Machine-learning estimates, not calculations

Formula, Symmetry, System, Method, Remark, Result
alpha-quartz silicon(IV) oxide, "P3₂21, #154", zirconium–scandium defect pair (ZrSi–ScSi), ML-hybrid DFT (HSE06), -, "pairing energy (neutral pair from neutral constituents, positive means attraction) 0.32 eV"
Au (gold), "Fm3̄m, #225", "zinc–vacancy pair moving on the gold sublattice, fcc", ML-estimated DFT (r2SCAN), -, migration barrier 0.61 eV
cubic ceric oxide, -, lithium–copper defect pair (Liᵢ–Cuᵢ), ML-estimated hybrid DFT (HSE06), shallow levels aren't counted, E(4+/3+) - E_VBM 0.38 eV
monoclinic zirconium(IV) oxide, -, fluorine–boron defect pair (FO–BZr), ML-hybrid DFT (HSE06), -, "pairing energy (B_Zr[2-] + F_O[+] -> (B_Zr-F_O)[-], positive means attraction) 0.91 eV"
alpha-gallium mononitride, -, tantalum–arsenic defect pair (TaGa–AsN), ML-estimated hybrid DFT (HSE06), -, "pairing energy (As_N[0] + Ta_Ga[0] -> (As_N-Ta_Ga)[0], positive means attraction) 0.45 eV"
rhombohedral lanthanum aluminium oxide, "R3̄c, #167", vacancy–gallium defect pair (VLa–GaLa), surrogate hybrid DFT (HSE06), shallow levels aren't counted, acceptor ionization energy (0/-) 0.59 eV
ordered Hf₀.₅Zr₀.₅O₂, "Pc, #7", "phosphorus–magnesium defect pair (PZr–MgHf), atomically ordered alloy", ML-estimated hybrid DFT (HSE06), -, "pairing energy (neutral pair from neutral constituents, positive means attraction) 4.35 eV"
h-BN, P63/mmc, Ga on B's site next to Ga on B's site, ML-hybrid DFT (HSE06), -, "pairing energy (EF at the VBM, positive means attraction) 0.05 eV"